# Learned estimates of DFT results for possibly hypothetical materials

We ran ML-r2SCAN+rVV10 on cubic Ta(110)/tetragonal SnO(001) (remark: this method failed a lab check) and found that its W_sep is 1.6 J m⁻².

When trigonal CaI2(0001) contacted by tetragonal RuO2(101) is calculated with ML-r2SCAN+rVV10 with HSE06 band edges (remark: this method failed a lab check), the electron barrier height is 2.4 eV.

When InSBr (space group P21/c) is calculated with ML-r2SCAN+rVV10, the average electron effective mass is 0.3 m0.

We ran ML-r2SCAN+rVV10 with HSE06 band edges on monolayer MoSSe (Se side down) on NiTe2 (remark: this method failed a lab check) and found that its electron barrier height is 1.0 eV.

When the (Th_Mn + Mn_Th) defect complex in Mn3Th2Si (space group R-3m) (charge: 0) is calculated with ML-r2SCAN meta-GGA, the close anti-site pair energy is 1.4 eV.

When Ta2VN5 (space group P-1) is calculated with ML-r2SCAN meta-GGA, the formation energy per atom is -1.1 eV per atom.

When Bi on the Ca site (Bi_Ca) in BiAgCaTe3 (space group P21/m) is calculated with ML-r2SCAN+rVV10 with HSE06 band edges (remark: further charges may be stable), the (+/0) charge transition level above the VBM is 1.0 eV.

We ran ML-r2SCAN+rVV10 with HSE06 band edges on Rh(001) on MgO(110) (rock salt structure) and found that its electron barrier height is 3.4 eV.

We ran ML-r2SCAN+U on CoAg2Cl4 (space group P2/m) and found that its mh* is 1.8 m0.

We ran ML-r2SCAN meta-GGA on Mg3La (space group Cmcm) and found that its plasma energy ħω_p is 3.0 eV.

When Pb(111) bonded to ZnAl2O4(001) is calculated with ML-r2SCAN+rVV10 with HSE06 band edges, the electron barrier height is 2.3 eV.

When a neutral O vacancy in SrPt2O5 (space group P42/mnm) (O-rich) is calculated with ML-r2SCAN meta-GGA, the formation enthalpy is 2.3 eV.